Estimates, from a fitted model

ML-estimated volume per atom V₀ [Å³]:
NpLiSeO5 is 14.2
Yb₀.₀₅Np₀.₉₅ is 20
Am₂Ta₃O₁₀ is 12.6
Cs₂UPt₃O₆ is 18.6
ThLiCrO₆ is 13.0
Cs₂U₂Cr₂O₁₇ is 18.7
Ag₂PuCl₃.₉₇I₀.₀₃O₂ is 22
Rb₄U₂V₂S₁₃ is 27
UAu is 22
U₃K₆Mo₅O₂₇ is 17.5
Na2Np3S6 is 23
Th₃As₃Pd₂O₁₂F₇ is 14.6
KAg2P0.95U0.05S4 is 23
K₂U₃N₄O₂₀ is 15.1
Th₂Co₂GeC is 17.6
H₂ThCO₃SF₃ is 13.2
K₂ThP₂O₈ is 14.4
Hf₀.₉Th₀.₁Pd₂Al is 16.4
PaCl3O is 25
Th₂B₃ is 15.6
NpAsSe is 22
K₂U₃CaO₁₁ is 15.3
Y₀.₈U₀.₂Cu₆ is 14.4
Eu₂U₆S₁₁ is 23
Br₂Cl₁₄Pa₂PdRb₂ is 31